Estimates only: a machine-learned model predicted what each named method would give, and no value below is a calculation or measurement. Some random noise has been added.

Question: For sodium on the silicon site paired with iron on the silicon site (NaSi–FeSi) in zinc-blende Si₀.₅Ge₀.₅ (F-43m, No. 216, long-range-ordered alloy), what is the binding energy (positive if they attract) (between neutral defects) in ML-estimated HSE06? Answer: 1.2 eV.
For a Se-on-Ge substitution neighboring a Mg-on-Si substitution in zinc blende Si0.5Ge0.5 (alloy in an ordered configuration), the Eb for neutral pair from neutral constituents (energy cost of separating the pair) expected from ML-estimated HSE06 is 2.8 eV.
The total binding energy that ML-estimated HSE06 assigns to the Bi3CV cluster in diamond-cubic germanium (Fd-3m) (remark: all defects neutral) is about 5.2 eV.
With ML-estimated HSE06, the binding energy (positive if they attract) (between neutral defects) for an aluminum-on-silicon substitution next to a boron-on-silicon substitution in zinc-blende SiGe (ordered alloy phase) is 0.00 eV.
Our ML-estimated HSE06 estimate of the binding energy (positive if they attract) (between neutral defects) for the B-W pair (B_{Si}–W_{Si}) in zinc-blende Si₀.₅Ge₀.₅ (alloy in an ordered configuration) is about 0.20 eV.
Next is B on Si's site next to B on Si's site in zinc-blende SiGe (F-43m, an ordered alloy), where ML-estimated HSE06 puts the Eb (> 0 is attractive) for neutral defects at 0.3 eV.
At the ML-estimated HSE06 level, the pair binding energy (neutral defects, > 0 is attractive) for the (Br_Si–Ta_Ge) defect complex in zinc blende Si0.5Ge0.5 (F-43m, an ordered alloy) is 1.4 eV.
What does ML-estimated HSE06 give for the binding energy of the complex (isolated defects minus complex) for neutral pair from neutral constituents of the Mn-Ti pair (Mn$_\text{Ge}$–Ti$_\text{Ge}$) in diamond-cubic Ge (Fd-3m)? 1.0 eV.
Method: ML-estimated HSE06; property: stepwise interstitial binding energy; structure: a vacancy whose nearest neighbours include four S in diamond cubic Si (Fd-3m) after capturing an extra aluminum atom between lattice sites (remark: all defects neutral); value: about 1.1 eV.
The E_b (neutral pair from neutral constituents, energy cost of separating the pair) for the Br_{Si}–Cl_{Si} pair in Si (silicon), according to ML-estimated HSE06, is 2.5 eV.
As for a H atom occupying a Si lattice site adjacent to an Y atom occupying a Si lattice site in zinc blende SiGe (ordered alloy), the complex binding energy for neutral pair from neutral constituents (positive if bound) with ML-estimated HSE06 comes out at 2.3 eV.
